# Estimates from a network trained on simulations for known or invented materials

ML-DFT-r2SCAN predicts that Pd4Pt4Bi in I4/mmm has a Fermi-level density of states of 0.96 per eV per atom. ML-r2SCAN+rVV10 predicts that Ge4Te3Se in Aem2 has a Fermi-level density of states of 0.0115 per eV per atom. ML-DFT-r2SCAN gives Ba2Au2CdP in P-6m2 a Fermi-level density of states of 0.374 per eV per atom. ML-DFT-r2SCAN predicts that Y3TmNi10B4 in P-3m1 has a Fermi-level density of states of 0.503 per eV per atom.